These calculated values have been blurred a little, so none is exact

BeO [P63mc], interstitial zinc diffusion, wurtzite, charge 0 by approximate HSE06 → hopping barrier for long-range diffusion (within the (0 0 1) plane) 1.1 eV
wurtzite AlN, Mn interstitial, q = +1 by approximate r2SCAN (remark: The lowest form's or the saddle's largest moves, in the smaller cell and then in HSE06, add up to over 0.8 Å, so HSE06's value is less sure; At the highest saddle the closed shell isn't the lowest electronic state; If the spin changes on the way, to 4 unpaired electrons, the barrier in r2SCAN could be as low as 0.92 eV; If the spin changes on the way, to 4 unpaired electrons, the barrier in HSE06 could be as low as 0.72 eV; If the spin changes on the way, to 2 unpaired electrons, the barrier in r2SCAN in the smaller cell could be as low as 1.69 eV) → energy barrier for diffusion (excluding formation) (within the (0 0 1) plane) 3.41 eV
Ru (ruthenium metal) [P6_3/mmc], diffusion of Ru-site vanadium via Ru vacancies, hcp by approximate DFT-r2SCAN → E_m (3D) 2.24 eV
HfO2, As_i in the +5 charge state, polar orthorhombic by approximate HSE06 → diffusion barrier (along [0 0 1]) 2.79 eV
BN [P63/mmc], interstitially diffusing Hf in charge state +2, hexagonal, unpaired electrons: 2 by approximate r2SCAN → migration enthalpy (within the (0 0 1) plane) 0.97 eV
In2O3 [Ia-3], Be on the In site paired with a In vacancy [-4], bixbyite by approximate r2SCAN (remark: The guest and the vacancy have formal charges of one sign, so they may repel, and be kept together only by the definition) → hopping barrier for long-range diffusion (in all three dimensions) 1.99 eV
TiO2, Pd_int^+2, anatase by approximate r2SCAN → migration enthalpy (in all three dimensions) 1.29 eV
Si [Fd-3m], vacancy-mediated Sn_Si (V_Si partner) carrying total charge -1, diamond-cubic, unpaired electrons: 1 by approximate HSE06 → migration barrier (in all three dimensions) 1.86 eV
NiSi2 [Fm-3m], O migration by the interstitial mechanism, fluorite-type by approximate r2SCAN → migration barrier (in all three dimensions) 1.02 eV
Si3N4, -1 state of the H interstitial, β-phase by approximate r2SCAN → hopping barrier for long-range diffusion (along [0 0 1]) 0.85 eV
Al2O3 [R-3c], interstitial N diffusion, corundum, charge -3 by approximate r2SCAN → energy barrier for diffusion (excluding formation) (in all three dimensions) 2.98 eV
TiC [Fm-3m], Au_Ti-V_Ti pair, rock-salt by approximate r2SCAN (remark: The search reached its limit of time before it had tried every likely hop, so a lower path is likelier than usual; The C atoms round a vacancy of Ti can bond to each other in many ways, of which a search meets only some) → energy barrier for diffusion (excluding formation) (in all three dimensions) 6.52 eV
MoS2 [P63/mmc], As(i) with charge 0, bulk 2H, unpaired electrons: 1 by approximate r2SCAN (remark: r2SCAN's barrier changed by -0.16 eV from the smaller supercell to the larger, so it may not be converged in the cell's size; By r2SCAN's final energies the form with 3 unpaired electrons is 0.04 eV lower, but its own barrier failed a test) → migration energy (within the (0 0 1) plane) 0.24 eV
ZnS, B on interstitial sites carrying total charge -1, zinc-blende by approximate r2SCAN → migration energy (in all three dimensions) 0.46 eV
BAs, Ge_B + V_B complex, q = -2, zinc-blende by approximate HSE06 → long-range migration barrier (in all three dimensions) 3.66 eV
hexagonal La2O3, Fe_La bound to a nearest-neighbour La vacancy in charge state -3, unpaired electrons: 5 by approximate r2SCAN → long-range migration barrier (within the (0 0 1) plane) 1.65 eV
ZrN [Fm-3m], vacancy-mediated As diffusion, rock-salt, on N's site, paired with a vacancy of N by approximate r2SCAN → migration enthalpy (in all three dimensions) 3.95 eV
ZnTe, Ge interstitial in the 0 charge state, zinc-blende by approximate r2SCAN (remark: The lowest form's or the saddle's largest moves, in the smaller cell and then in HSE06, add up to over 0.8 Å, so HSE06's value is less sure) → migration barrier (in all three dimensions) 0.5 eV
Ga2O3 [C2/m], vacancy-mediated Zr_Ga (V_Ga partner), q = -2, β-phase by approximate HSE06 (remark: r2SCAN's barrier changed by -0.36 eV from the smaller supercell to the larger, so it may not be converged in the cell's size) → diffusion barrier (along [0 1 0]) 2.63 eV
Y2O3 [Ia-3], vacancy-mediated Ca diffusion, bixbyite, on Y's site, paired with a vacancy of Y, charge -4 by approximate r2SCAN (remark: The guest and the vacancy have formal charges of one sign, so they may repel, and be kept together only by the definition) → migration barrier (in all three dimensions) 2.89 eV
wurtzite GaN, B_int with charge +1 by approximate r2SCAN → hopping barrier for long-range diffusion (within the (0 0 1) plane) 1.65 eV
AlAs [F-43m], Se hopping via vacancies, zinc-blende, on As's site, paired with a vacancy of As, charge +2 by approximate r2SCAN (remark: The guest and the vacancy have formal charges of one sign, so they may repel, and be kept together only by the definition) → migration energy (in all three dimensions) 2.21 eV